Estimates for ideal, clean interfaces

1. Ir(111) on PbF2(111) (fluorite structure): ML-estimated r²SCAN+rVV10 (remark: this method failed a lab check: a work of adhesion's change between two substrates) work of separation 0.86 J/m²
2. orthorhombic Ni2Ge (101)/orthorhombic ZrGe2 (021) interface: ML-estimated r²SCAN+rVV10 work of separation 2.71 J/m²